Predictions of a model fitted to DFT (not simulated directly)

With ML-r²SCAN+rVV10, we obtain for Fm-3m Ir2P(110) on Fm-3m SnTe(110) (remark: this method failed a lab check) a W$_{sep}$ of 1.84 J m⁻².
With ML-r²SCAN+rVV10, we obtain for tetragonal Pb$_2$ZrTiO$_6$(110) [perovskite (100)] with an anti-Ruddlesden-Popper Ca$_4$P$_2$O(001) overlayer (remark: this method failed a lab check) a W$_{sep}$ of 1.68 J m⁻².
Calculations on SiC(110) (F-43m) with a cubic LaS(100) overlayer with ML-r²SCAN+rVV10 (remark: this method failed a lab check) yield a W$_{sep}$ of 1.98 J m⁻².
With ML-r²SCAN+rVV10, we obtain for tetragonal MgH$_2$(110) with a tetragonal Ba$_2$ZrO$_4$(001) overlayer (remark: this method failed a lab check) a W$_{sep}$ of 0.58 J m⁻².